At the ML-r2SCAN+U level, Sr₂CaWO₆ (Fm-3m) shows a shear modulus μ of 61 GPa. According to ML-DFT-r2SCAN, a crystalline MoZrN₂ gate electrode on a-ZrO₂, with 7 O/nm² at the interface (remark: a learned potential made the glass; this method failed a lab check) has a WF_eff of 4.76 eV. At the ML-DFT-r2SCAN level, V₄Co₂C (Fd-3m) shows a compression modulus of 238 GPa. According to ML-HSE06 + SOC, the junction between Mg₀.₂₅Cd₀.₇₅Te and Zn₀.₀₆₂₅Cd₀.₉₃₇₅Se₀.₁₂₅Te₀.₈₇₅, pseudomorphic on CdTe(001) (remark: this method failed a lab check) has a VBO (Cd₀.₇₅Mg₀.₂₅Te − Zn₀.₀₆₂₅Cd₀.₉₃₇₅Se₀.₁₂₅Te₀.₈₇₅) of -0.14 eV. At the ML model of a dielectric-dependent hybrid + SOC level, the junction between Bi₀.₅La₀.₅ScO₃ and Na₀.₅K₀.₅SbO₃, pseudomorphic on Ca₀.₅Pb₀.₅HfO₃(001) (remark: this method failed a lab check) shows a CBO (K₀.₅Na₀.₅SbO₃ − La₀.₅Bi₀.₅ScO₃) of -3.10 eV. According to ML-DFT-r2SCAN, amorphous Ge₇Sb₉₃ (remark: a learned potential made the glass) has a zero-frequency dielectric constant of 33.9. According to ML-DFT-r2SCAN, MgAl₂SnN₄ (I-42m) has a shear modulus μ of 94 GPa. At the ML-DFT-r2SCAN level, the (1-10) surface of PbBiO(PO4) (P-1) shows a surface energy of 0.38 J m-2. According to ML-DFT-r2SCAN, amorphous Zn65As24Ge11 oxide (remark: a learned potential made the glass) has a zero-frequency dielectric constant of 11.3. At the ML-r2SCAN+rVV10 with HSE06 band edges level, monolayer MoS2 on ZrSiSe (remark: this method failed a lab check) shows an n-SBH of 0.81 eV. At the ML-r2SCAN with HSE06 band edges level, the GaN (0001)–VPd₃ interface (remark: this method failed a lab check) shows an n-SBH of 1.08 eV. At the ML-r2SCAN+rVV10 with HSE06 band edges level, Sc₂O₂S (0001) [P6₃/mmc] grown on RuTe₂ (111) [Pa-3] shows a VBO (Sc₂O₂S − RuTe₂) of -0.37 eV.